Values estimated by a neural network for real and hypothetical materials:

a-Hf-Sb-S-Se (21 at.% Sb, 17 at.% S and 13 at.% Se, balance Hf)
functional: ML-r2SCAN+rVV10
remark: a learned potential made the glass
Young's modulus: 79 GPa

amorphous Ge21In12Se67
functional: ML-r2SCAN+rVV10
remark: a learned potential made the glass
Young's modulus: 19.2 GPa

amorphous Ag2AlGe alloy
functional: ML-r2SCAN+rVV10
remark: a learned potential made the glass
Young's modulus: 66 GPa

amorphous barium silicon zinc oxide (Si/(Ba+Si+Zn) = 0.23, Zn/(Ba+Si+Zn) = 0.22)
functional: ML-r2SCAN+rVV10
remark: a learned potential made the glass
Young's modulus: 50.1 GPa